Properties predicted by machine learning

Within ML-r²SCAN+rVV10, the (100) facet of SnSe2 in P21/c is found to have an ionization energy of 6.17 eV.
Zr(SeO4)2 in C222 was studied in ML-r²SCAN+rVV10, where its predicted band gap equals 3.92 eV.